Properties predicted by machine learning for materials that may not exist (not calculations)

* TiC/3C-SiC(100) stack: ML-r²SCAN interfacial energy σ 1.98 J/m2